ML-r2SCAN with HSE06 band edges gives the O-terminated diamond(100)/lutetium interface (remark: this method failed a lab check) an electron Schottky barrier of 3.71 eV.

ML-r2SCAN meta-GGA gives V3C(0001) (R-3m, no. 166) a work function φ of 4.81 eV.

ML-r2SCAN meta-GGA predicts that the (100) surface of AuSbS (P213) has an E_surf of 0.20 J/m2.

ML-r2SCAN meta-GGA gives Y3CuSnS7 (P63) an effective mass of holes of 1.36 m_0.

ML-r2SCAN meta-GGA predicts that Sr3SbBO3 (P6_3/mmc, no. 194) has an ε_s of 11.1.

an ML model of a dielectric-dependent hybrid with spin–orbit coupling predicts that the interface of lead titanate with LaAl0.75Y0.25O3 grown on SrTiO3(001) (remark: this method failed a lab check) has a VBM of PbTiO3 relative to LaAl0.75Y0.25O3 of 1.20 eV.

ML-r2SCAN+rVV10 with HSE06 band edges gives indium(101) on top of yttrium phosphate (100) an electron Schottky barrier of 3.18 eV.

ML-r2SCAN meta-GGA gives the (010) surface of Pb4OF6 (P212121) an ionisation energy of 6.21 eV.